Rough figures, taken from calculations and perturbed at random

{"formula": "wurtzite GaN", "sg": "P63mc", "case": "B on Ga's site next to a vacancy of N", "xc": "approximate HSE06", "binding energy for (B_Ga-v_N)[3+] formed from B_Ga[0] + v_N[3+] (energy released on pairing) [eV]": 1.36}